ML estimates (not calculations):

According to ML-RPBE, the orthorhombic V4CN2(021) surface in Cmmm, #65 has an energy of nitrogen adsorption with the revised Perdew–Burke–Ernzerhof (RPBE) functional of -1.39 eV.